Estimated by a model fitted to DFT

Pnma NiSi(111) on Fm-3m NbN(100)
functional: ML-r²SCAN+rVV10
work of separation: 2.6 J/m²

Nb6C5(11-1) on an InPS4(100) substrate
functional: ML-r²SCAN+rVV10
remark: this method failed a lab check: work of separation
work of separation: 2.6 J/m²

CuAl2(110) on a PbS(111) substrate
functional: ML-r²SCAN+rVV10
remark: this method failed a lab check: work of separation
work of separation: 0.9 J/m²

AlB2-type YSi2(10-10) on a Zr(10-10) substrate
functional: ML-r²SCAN+rVV10
work of separation: 3.3 J/m²

ZrRu(100) on a PtGe(011) substrate
functional: ML-r²SCAN+rVV10
work of separation: 3.4 J/m²

HoS(100) on a KAuO2(010) substrate
functional: ML-r²SCAN+rVV10
remark: this method failed a lab check: work of separation
work of separation: 0.4 J/m²

Pb(111) on a cubic NbN(100) substrate
functional: ML-r²SCAN+rVV10
work of separation: 1.1 J/m²

RuAl(110) on a Ta2AlC(0001) substrate
functional: ML-r²SCAN+rVV10
work of separation: 5.6 J/m²